# Neural-network predictions for possibly hypothetical materials (not calculations)

We ran ML-r²SCAN on CuPN2 in I-4m2, No. 119 and found that its crystallographic density D_x is 4.99 g cm⁻³.